These calculated values have been blurred a little, so none is exact

SiC in P63mc, B on C moving with a neighbouring V_C in charge state +1, 4H; approximate r2SCAN; hopping barrier for long-range diffusion (within the (0 0 1) plane): 5.83 eV
CdTe in F-43m, Cu_Cd–V_Cd complex with charge -3, zinc-blende; approximate r2SCAN (remark: The guest and the vacancy have formal charges of one sign, so they may repel, and be kept together only by the definition); energy barrier for diffusion (excluding formation) (in all three dimensions): 0.68 eV
SnO2 in P42/mnm, Ta(Sn) diffusing via V(Sn), q = -3, rutile; approximate r2SCAN; energy barrier for diffusion (excluding formation) (along [0 0 1]): 4.26 eV
ZnSe, interstitial Hf carrying total charge +4, zinc-blende; approximate r2SCAN (remark: In r2SCAN a form with the displaced host atom further from the guest, or the host further rearranged, lies up to 0.1 eV below the lowest compact form); migration barrier (in all three dimensions): 1.15 eV